According to ML-r2SCAN with HSE06 band edges, Nd at the Cd position in ordered Cd0.75Zn0.25S [P-43m, no. 215] (remark: further charges may be stable; 4f levels left out) has a charge-state transition level (0/+) referenced to the VBM of 2.32 eV.

According to ML-HSE, an As-on-Al antisite in Rb3Al16Sb7As10 [P1, no. 1] (remark: further charges may be stable) has a charge-state transition level (0/+) referenced to the VBM of 0.62 eV.

At the ML-HSE level, interstitial Se in Sc2Se2S [C2/m, no. 12] (remark: further charges may be stable) shows a charge-state transition level (0/+) referenced to the VBM of 0.25 eV.

According to ML-HSE, Ni on In's site in InVO4 [P2/c] (remark: further charges may be stable) has a charge-state transition level (0/+) referenced to the VBM of 0.52 eV.

According to ML-r2SCAN with HSE06 band edges, Pm on Ca's site in CaSc2S4 [Pnma] (remark: further charges may be stable; 4f levels left out) has a charge-state transition level (0/+) referenced to the VBM of 2.24 eV.

According to ML-r2SCAN with HSE06 band edges, an Ag-on-Ca antisite in CaAgAs [P4/nmm, no. 129] (remark: further charges may be stable) has a charge-state transition level (0/+) referenced to the VBM of 0.01 eV.

At the ML-DD-RSH-CAM level, Sc at the Mg position in Mg3TeO6 [R-3, no. 148] (remark: further charges may be stable) shows a charge-state transition level (0/+) referenced to the VBM of 6.20 eV.

At the ML-HSE level, Hf at the Gd position in Au3GdO6 [P-1, no. 2] (remark: further charges may be stable) shows a charge-state transition level (0/+) referenced to the VBM of 1.94 eV.

According to ML-r2SCAN with HSE06 band edges, S at the As position in MgAs4 [P41212, no. 92] (remark: further charges may be stable) has a charge-state transition level (0/+) referenced to the VBM of 0.97 eV.

At the ML-DD-RSH-CAM level, a Ru interstitial defect in CoCa3O4 [Cm, no. 8] (remark: further charges may be stable) shows a charge-state transition level (0/+) referenced to the VBM of 3.47 eV.

According to ML-r2SCAN with HSE06 band edges, Mg on Zn's site in Zn8Co16SnGe7Se4S28 [Pmn21] (remark: further charges may be stable) has a charge-state transition level (0/+) referenced to the VBM of 0.05 eV.

According to ML-HSE, F on O's site in Cs3Rb(O2)4 [I-42m] (remark: further charges may be stable) has a charge-state transition level (0/+) referenced to the VBM of 0.73 eV.

According to ML-r2SCAN with HSE06 band edges, O at the As position in Ta4Co5As5 [I-4, no. 82] (remark: further charges may be stable) has a charge-state transition level (0/+) referenced to the VBM of 0.71 eV.

According to ML-r2SCAN with HSE06 band edges, Si at the Cd position in ordered Cd0.5Zn0.5GeP2 [I-4, no. 82] (remark: further charges may be stable) has a charge-state transition level (0/+) referenced to the VBM of 1.38 eV.

At the ML-HSE level, F on O's site in C8H8K2O8 [P21/c] (remark: further charges may be stable) shows a charge-state transition level (0/+) referenced to the VBM of 3.03 eV.

At the ML-DD-RSH-CAM level, a H interstitial defect in PtSiSb [Pbca, no. 61] (remark: further charges may be stable) shows a charge-state transition level (0/+) referenced to the VBM of 0.23 eV.